# Neural-network predictions for known or invented materials (not calculations)

Compound, Symmetry, Case, Method, Result
YCo2GeN, "Cmcm, No. 63", -, ML-DFT-HSE06, predicted band-gap energy 0.00 eV
FeAlSi, "I4mm, No. 107", -, ML-DFT-r2SCAN, direction-averaged coefficient of linear thermal expansion (CLTE) at room temperature 9.8 10⁻⁶/K
LaInSi2O7, "P-1, No. 2", T = 300 K, ML-DFT-r2SCAN, isotope-pure lattice thermal conductivity (LTC) 3.06 W/(m·K)
MoSi2N4 monolayer/Cu (100), -, -, ML-r²SCAN+rVV10, energy per unit area to separate the interface into unrelaxed slabs 0.50 J/m2